A fitted model's guesses for possibly hypothetical materials (not simulated directly)

[ML-r2SCAN + spin-orbit coupling] Li2CuRuF8 (space group P21/c): valence spin splitting coefficient α = 0.000 eV Å
[ML-r2SCAN] monoclinic Gd2W3O12, at 300 K: lattice thermal conductivity in 100 nm grains = 1.4 W/(m K)
[ML-r2SCAN] Al1 Co3 Tc2 (space group Cmmm): magnetic moment = 0.00 μB/atom
[ML-r2SCAN+rVV10] N-terminated Ti3AlN(111)/Ir(001) interface (remark: this method failed a lab check): contact angle = 58 degrees
[ML-r2SCAN+rVV10 with HSE06 band edges] orthorhombic P(010) covered by cubic CaO(100): conduction offset (film less substrate) = 4.0 eV
[ML-r2SCAN+rVV10] Pd1 Sr1 Te1 (space group P6_3/mmc): mean sound speed = 2.3 km/s
[ML-r2SCAN] C5H11Nb2O5P (space group P-1): r2SCAN gap without the coupling = 2.8 eV
[ML-r2SCAN] Cs1 F5 Hf1 (space group Cmce): electronic polarisability = 8 Å³ per formula unit
[ML-HSE06] BaNiIrO6 (space group P312): birefringence = 0.85
[ML-r2SCAN] Au4 Bi1 Ge1 In2 (space group I4/mmm): states at Fermi level with spin-orbit coupling = 0.40 per eV per atom
[ML-r2SCAN] Ir5 Mn1 Pt4 (space group Pmmm): states at the Fermi level = 1.1 per eV per atom
[ML-r2SCAN] La2 Pt3 Sn4 Ti1 (space group P-4m2): least unscreened plasma energy over polarisations = 1.2 eV
[ML-r2SCAN] Ag4 As2 Ba1 (space group R-3m): absorption of a small sphere in water (400 to 700 nm) = 13 μm²/μm³
[ML-r2SCAN] NaLi2Cu3TcO8 (space group R-3m): hole mass (in the ab plane) = 2.2 m_e
[ML-r2SCAN + spin-orbit coupling] Ag2 H7 In2 N7 (space group C2/m): r2SCAN gap with the coupling = 1.3 eV
[ML-r2SCAN] SrCaB12 (space group C2/c): elastic constant (C44) = 85 GPa
[ML-r2SCAN shifted to the HSE06 gap] S1 Si1 Sn1 (space group Pca2_1): estimated onset above band gap = 0.50 eV
[ML-r2SCAN] P4 Rh1 Sc3 (space group Pm): cohesive energy = 5.3 eV/atom
[ML-r2SCAN+U and HSE06] Br1 O4 P1 Tl2 (space group Pna2_1): ionic permittivity = 12
[ML-r2SCAN] Ca5 Ga2 Si1 (space group I4/mcm): elastic constant (C12) = 23 GPa
[ML-r2SCAN+rVV10 and r2SCAN] Tl(NH3)2Br (space group C2/c): mean longitudinal polar phonon = 22 meV
[ML-r2SCAN] Dy1 Ga1 Pt1 (space group F-43m): interband ε2 (1.5 eV) = 16
[ML-r2SCAN+U] Cs17 Fe5 O16 (space group Cm): volume = 25 Å³/atom
[ML-r2SCAN+rVV10 with HSE06 band edges] Li2 Te3 Zr1 (space group C2/m), v_Li center, in the growth that favours it most (remark: further charges may be stable): formation energy with Fermi level at valence band top (charge 0) = 0.6 eV